crystal; space group; case; theory; remark; result
amorphous alumina–chromium monosilicide interface; -; -; ML-r²SCAN; a learned potential made the glass; unrelaxed work of separation 1.12 J/m²
Sc(SeH)Se; Pmn2_1; -; ML-r²SCAN+rVV10; -; mean electron mass 1.06 m_e
YPoI; P4/nmm; (001) surface; ML-r²SCAN+D4; -; ionization energy 5.22 eV
ScTa4Ge3O4; P-62m; -; ML-r²SCAN; -; predicted band gap 0.00 eV
ZnS0.4375Se0.5625/GaSb on GaSb(001); -; -; ML-HSE06 + spin-orbit coupling; this method failed a lab check; hole barrier from the first layer into the second -1.29 eV
Zn3Ag6Sn3Se8S4; I-42m; -; ML-r²SCAN; -; hole mass 0.78 m_e
La7MgSn3; Pmm2; -; ML-r²SCAN; -; mean linear thermal expansion at 300 K 11.6 ppm/K
Na2LaAcSe4; P2_12_12_1; -; ML-HSEsol; -; predicted band gap 2.87 eV
Rb3GaF6; P-1; -; ML-HSE06; -; predicted band gap 8.05 eV
WNiP2; P6_3/mmc; neutral phosphorus-site vacancy, P-rich regime; ML-r²SCAN; -; defect formation energy 2.16 eV
Cu2SrSiTe4; I-42m; (101) surface; ML-r²SCAN; -; ionization energy 4.21 eV
Mn4Al7InMo; R-3m; -; ML-r²SCAN; -; energy of formation -0.17 eV/atom